Output of a DFT surrogate for known or invented materials:

Compound; Theory; Remark; Result
LaAlO3/KTaO3, (001) orientation, at the in-plane lattice constant of SrTiO3; an ML model of a dielectric-dependent hybrid with spin–orbit coupling; this method failed a lab check; conduction-band edge of KTaO3 above that of LaAlO3 -1.79 eV
NaSbO3/LaSc0.5Al0.5O3, (001) orientation, at the in-plane lattice constant of KTaO3; an ML model of a dielectric-dependent hybrid with spin–orbit coupling; this method failed a lab check; conduction-band edge of LaAl0.5Sc0.5O3 above that of NaSbO3 3.92 eV